ML-r2SCAN meta-GGA predicts that AlNSBr3 (space group P21/c) has an effective mass of holes of 5.7 mₑ.
ML-r2SCAN meta-GGA gives monoclinic O₈TaTi₂Y (space group C2/m, no. 12) an effective mass of holes of 2.05 mₑ.
ML-r²SCAN+rVV10 gives orthorhombic BaDy₂Se₄ (space group Pnma, no. 62) an effective mass of holes of 0.74 mₑ.
ML-r2SCAN meta-GGA gives Ca3SiGe2O12 (space group Imm2) an effective mass of holes of 4.9 mₑ.
ML-r2SCAN meta-GGA predicts that Fr7CsRb4Lu4F24 (space group C222) has an effective mass of holes of 18.6 mₑ.
ML-r2SCAN meta-GGA gives tetragonal potassium tetrafluorozincate (space group I4/mmm, no. 139) an effective mass of holes of 1.85 mₑ.
ML-r²SCAN+rVV10 gives monoclinic CsHSeO₅·H₂O (space group C2/c, no. 15) an effective mass of holes of 18.7 mₑ.
ML-r²SCAN+rVV10 gives rhombohedral GdLu₃Te₆ (space group R3̄m, no. 166) an effective mass of holes of 0.42 mₑ.
ML-r2SCAN meta-GGA gives V2CoRhSi2 (space group Pm) an effective mass of holes of 1.45 mₑ.
ML-r2SCAN meta-GGA predicts that triclinic Br₆Ni₄O (space group P1, no. 1) has an effective mass of holes of 2.63 mₑ.
ML-r²SCAN+U gives Pb5Zr4TiO15 (space group Cm) an effective mass of holes of 0.88 mₑ.
ML-r²SCAN+rVV10 gives rhombohedral Ca₃CdCl₈ (space group R3̄m, no. 166) an effective mass of holes of 2.39 mₑ.
ML-r2SCAN meta-GGA gives triclinic Li₃O₈PdSc₃ (space group P1, no. 1) an effective mass of holes of 3.7 mₑ.
ML-r2SCAN meta-GGA gives triclinic Cd₃O₉Ru₂ (space group P1̄, no. 2) an effective mass of holes of 7.3 mₑ.
ML-r²SCAN+rVV10 gives tetragonal AlCr₄NiS₈ (space group I4̄m2, no. 119) an effective mass of holes of 3.6 mₑ.
ML-r2SCAN meta-GGA gives tetragonal BaLi₂O₄ (space group I4₁/a, no. 88) an effective mass of holes of 4.8 mₑ.